At the ML-r²SCAN level, a Hf3Pd gate electrode on amorphous ZrO2 (remark: a learned potential made the glass; this method failed a lab check) shows an effective work function (EWF) of 3.69 eV.

According to ML-r²SCAN, Ga3Al on amorphous HfSiO4 with 4.5 O/nm² between them (remark: a learned potential made the glass; this method failed a lab check) has an effective work function (EWF) of 4.38 eV.